Learned estimates of DFT results:

[ML-r2SCAN] Ag5Zn4As3S18F10 (R-3, #148): conduction-band effective mass = 1.0 m_e
[ML-r2SCAN+rVV10] Pb(100)/arsenene monolayer junction: rigid work of separation = 0.4 J/m^2
[ML-r2SCAN+rVV10] Cu(001)–PdSi(011) interface (remark: this method failed a lab check): work of interfacial separation per unit area = 2.9 J/m^2
[ML-r2SCAN] amorphous Sc55Ba22Te15S8 oxide (remark: a learned potential made the glass): εs = 15
[ML-r2SCAN+rVV10 with HSE06 band edges] hexagonal Nd2O3(0001)/cubic BAs(111)A junction, fit 2 (remark: 4f levels left out): valence band offset Ev(Nd2O3) − Ev(BAs) = -3.5 eV
[ML-r2SCANh] Y2Cs3I9 (P-3m1, #164): static εr = 8
[ML-r2SCAN] (331) MgSc3NiP4Rh6 surface (Fm-3m, #225): work function φ = 4.0 eV
[ML-r2SCAN] crystalline Zr3TaN4 in contact with a-ZrO2, with 2 O/nm² at the interface (remark: a learned potential made the glass; this method failed a lab check): effective work function = 3.6 eV
[ML-r2SCAN+rVV10] amorphous Sr40Hf39Co21 oxide (remark: a learned potential made the glass): ΔE_form = -3.2 eV atom⁻¹
[ML-r2SCAN+rVV10] Al–P–H glass (19 at.% Al, 34 at.% P and 47 at.% H, 2.255 g/cm3) (remark: a learned potential made the glass): ΔE_form = -0.1 eV atom⁻¹
[ML-r2SCAN] K2C3O5N4 (P21/c, #14): predicted band gap = 2.0 eV
[ML-r2SCAN+rVV10] rhombohedral Bi2Te2Se(0001) deposited on TiO2(110) (P42/mnm) (remark: this method failed a lab check): interface separation energy = 0.3 J/m^2
[ML-r2SCAN+rVV10] hexagonal MgTe(10-10) deposited on body-centered cubic Nb(110), fit 2 (remark: this method failed a lab check): interface separation energy = 1.7 J/m^2
[ML-r2SCAN+U] La2O2Te (P43212, #96) (remark: without LO-TO splitting): maximum zone-center phonon frequency (no LO-TO splitting) = 454 cm-1
[ML-r2SCAN] (11-23) TaNaO3 surface (R-3, #148), from the bulk band edges: ionization potential (IP) = 7.5 eV
[ML-r2SCAN] AcO3H3 (P63/m, #176): high-frequency dielectric constant = 3.0
[ML-r2SCAN] InLiKF5 (C2/c, #15): effective mass of a hole (m*h) = 12 m_e
[ML-r2SCAN] ordered K0.5Na0.5AlFeH6 (P-3, #147): G = 21 GPa
[ML-r2SCAN+rVV10] C12H21NO4 (P1): effective mass of a hole (m*h) = 11 m_e
[ML-r2SCAN] Nd3AlSe3O12 (Cmc21), (110) surface (remark: 4f levels left out): ionization potential (IP) = 6.2 eV
[ML-r2SCAN+rVV10] In–Ge–S glass (59 at.% In, 13 at.% Ge and 28 at.% S) (remark: a learned potential made the glass): density = 5.6 g cm⁻³
[ML-r2SCAN with HSE06 band edges] Ag3CuSe2 (I4132), interstitial Cu, in the growth that favours it most (remark: further charges may be stable): formation energy with the Fermi level at midgap = 0.5 eV
[ML-r2SCAN] (112) WTaMn2N4 surface (Pmmn, #59): work function φ = 4.2 eV
[ML-r2SCAN+rVV10 with HSE06 band edges] chalcopyrite AgAlTe2(110)/cubic Y2Ti2O7(110) junction: valence band offset Ev(AgAlTe2) − Ev(Y2Ti2O7) = 2.9 eV
[ML-r2SCAN+rVV10] (31-1) Ba6GeO2 surface (C2/m, #12): work function φ = 2.3 eV
[ML-HSE06] cubic W2ZrO8 (P213, #198), Al substitutional on Zr (remark: further charges may be stable): (0/−) CTL above the VBM = 1.4 eV
[ML-r2SCAN+rVV10] MgB4O7 (Pmn21), (110) surface: ionization potential (IP) = 7.1 eV
[ML-r2SCANh] SnZn7Cu16Si8Se32 (Cm, #8): ΔHf = -0.5 eV atom⁻¹
[ML-r2SCAN+D3] Al–Ge–Te–S glass (18 at.% Al, 22 at.% Ge, 22 at.% Te and 38 at.% S) (remark: a learned potential made the glass): energy of formation per atom = -0.5 eV atom⁻¹
[ML-r2SCAN] Pt2Ga3 on Si(001), with segregated Ga: interfacial energy per unit area (γ_int) = 0.6 J/m^2
[ML-r2SCAN] FeTlS2 (C2/m, #12), interchange of one Tl atom and one Fe atom, charge: 0: ΔE for site exchange of a nearby atom pair = 2.1 eV
[ML-r2SCAN] Zn3ThSi8SeO23 (I422, #97): static εr = 8